Within ML-DFT (r2SCAN), a neutral gallium-site vacancy (V_Ga) in ordered Mg0.25Zn0.75Ga2SiN4 (I-42d, no. 122) (gallium-rich environment) is found to have a ΔE_f of 7.2 eV. The (11-20) surface of LiSc2O (R-3m) was studied in ML-DFT-PBEsol, where its WF equals 3.0 eV. Pb3W2O9 (C2) was studied in ML-DFT (r2SCAN), where its compression modulus equals 60 GPa. Within ML-HSE06+D3, MgAl2Te4 (R-3m, no. 166) is found to have an estimated band-gap energy of 1.4 eV. Within ML-r²SCAN+rVV10 with HSE06 band edges, I4/mcm Ir3Si(001) on Fm-3m SrO(100) (remark: this method failed a lab check) is found to have an electron injection barrier of 1.9 eV. CaAgInS3 (Cmcm) was studied in ML-DFT (r2SCAN), where its heat of formation equals -1.1 eV/atom. Within ML-hybrid DFT (HSE06), N2H14F4O5SZr (P-1, no. 2) is found to have an estimated band-gap energy of 6.8 eV. Within ML-DFT (r2SCAN), Ga3Au2AgMg3 (P-62m, no. 189) is found to have a heat of formation of -0.3 eV/atom.